Surrogate-model predictions.

compound, space group, case, theory, remark, result
tetragonal Mg2Ca2GeSi, No. 99, In_Ge defect, ML-DD-RSH-CAM, further charges may be stable, acceptor ionization energy (0/-1) 0.0 eV
triclinic Zn2AgKAs2Se6, No. 2, V_K defect, ML-r2SCAN with HSE06 band edges, further charges may be stable, acceptor ionization energy (0/-1) 0.2 eV
triclinic SnAl6NiO12, No. 1, -, ML-DFT (r2SCAN), -, estimated Eg 2.5 eV
RhPtBe2, Fm-3m, (331) surface, ML-DFT (r2SCAN), -, work function 4.8 eV
AgGaSe2(101) [I-42d]/CdBr2(0001) [P6_3mc] [4H polytype] heterojunction, -, -, ML-r2SCAN+rVV10 with HSE06 band edges, -, valence band offset of AgGaSe2 with respect to CdBr2 2.2 eV
amorphous (In2O3)0.272(Ga2O3)0.256(SnO2)0.4(K2O)0.072, -, -, ML-r2SCAN+rVV10, a learned potential made the glass, energy of formation from the elements -1.9 eV/atom
amorphous Si87Al6Sc5La2 oxide, -, -, ML-DFT (r2SCAN), a learned potential made the glass, form. energy -3.0 eV/atom
"Au(100) [Fm-3m]/BaMg2Sb2(10-11) [P-3m1] interface, coincidence cell 3", -, -, ML-r2SCAN+rVV10 with HSE06 band edges, this method failed a lab check, n-type SBH 0.6 eV